README: all listed values are machine-learned estimates of what the stated method would give and should not be cited as calculations or measurements. Some random noise has been added.

In this work, the binding energy of the complex (neutral pair from neutral constituents, energy released on pairing) for a complex of substitutional Br on the N site and a vanadium interstitial defect in gallium nitride at the surrogate HSE06 level is -0.20 eV.
Evaluating the binding energy (positive if they attract) (between neutral defects) for a pair made of Pd on the Mg site and C in an interstitial position in magnesium oxide (MgO) (No. 225) with surrogate HSE06 gives 5.7 eV.
As for the H–Cr complex (H_O–Crᵢ) in InGaZnO₄ (P2/m, #10, ordered arrangement of the alloy atoms), the association energy (energy released on pairing) for neutral defects with surrogate HSE06 comes out at about 1.06 eV.
The binding energy (positive if they attract) (between neutral defects) that surrogate HSE06 assigns to the (Cl_O + Hf_i) complex in rutile tin dioxide is -0.8 eV.
When titanium in an interstitial position adjacent to chlorine in an interstitial position in ceria (cerium(IV) oxide) is treated with surrogate HSE06, the complex binding energy (neutral pair from neutral constituents, positive = bound) is about 3.1 eV.
For a complex of a Ga vacancy defect and a Te atom occupying an O lattice site in ZnGaInO₄ (P2/m, modeled as an ordered alloy), the surrogate HSE06 binding energy (positive if they attract) (between neutral defects) is 5.67 eV.
As for H on O's site next to Sb on O's site in ZrSiO4 (I41/amd), the binding energy (positive if they attract) (between neutral defects) with surrogate HSE06 comes out at about 0.0 eV.
The table lists the surrogate HSE06 E_bind (neutral defects, isolated defects minus complex) for Si on O's site next to interstitial Cl in anatase TiO2 (I41/amd) as 2.42 eV.
The surrogate HSE06 functional places the association energy for neutral defects (energy released on pairing) for a vacancy of Al next to Ru on Al's site in zinc-blende AlAs (F-43m) at 0.6 eV.
If surrogate HSE06 is used for a copper–palladium defect pair (Cu$_\text{i}$–Pd$_\text{W}$) in 2H-WS$_2$ (P6$_3$/mmc, No. 194), the resulting association energy (> 0 is attractive) for neutral pair from neutral constituents is about 1.87 eV.
For a system consisting of monolayer WS$_2$ with P at a site normally held by S sitting right next to a single F atom replacing S, the surrogate HSE06 pair stabilization energy (energy saved by combining two neutral defects into a neutral complex) is about 1.8 eV.
The short answer is that the surrogate HSE06 pairing energy (neutral pair from neutral constituents, positive if bound) for the V(Mg)-La(Mg) complex in MgO is about 5.4 eV.
Evaluating the complex binding energy for neutral pair from neutral constituents (positive if bound) for Zn on Be's site next to interstitial Zr in wurtzite BeO (P63mc) with surrogate HSE06 gives 1.5 eV.
Note on the Se_O–Nb_Al center in θ-alumina: E_bind (neutral defects, > 0 is attractive) with surrogate HSE06 is -0.6 eV.
[surrogate HSE06] The pairwise binding energy for a single Cr adatom in the first coordination shell of a single Bi atom replacing S in monolayer MoS$_2$ (remark: all defects neutral) is about 1.2 eV.
Note on arsenic replacing nitrogen complexed with gold replacing boron (As_N–Au_B) in cubic BN (F-43m, no. 216): binding energy (positive if they attract) (between neutral defects) with surrogate HSE06 is 1.40 eV.
